ML estimates for known or invented materials (not first-principles results)

Crystal	Space group	System	Method	Cutoff frequency for 90% of the phonon heat transport [1/cm]
RbGd2CuSe4	No. 63	at T = 300 K	ML-r2SCAN+rVV10	89
Tm2S3	No. 62	at T = 300 K	ML-r2SCAN	128
ordered Hg0.5Cd0.5S	No. 18	at T = 300 K	ML-r2SCAN+rVV10	106
Al2Pt2O7	No. 74	at T = 300 K	ML-r2SCAN	167
SrY2S4	No. 62	at T = 300 K	ML-r2SCAN+rVV10	141
La4As2Te3	No. 12	at T = 300 K	ML-r2SCAN+rVV10	96
SrGdMnGeO6	No. 4	at T = 300 K	ML-r2SCAN+U	213
xenotime YbPO4	-	at T = 300 K	ML-r2SCAN	165
AgMgPO4	P21/c	at 300 K	ML-r2SCAN	223
Ag2MgO2	No. 15	at T = 300 K	ML-r2SCAN	270
Sr2Hf5Sc2Ta2O20	No. 198	at T = 300 K	ML-r2SCAN	172
CaNiO3	No. 148	at T = 300 K	ML-r2SCAN+U	216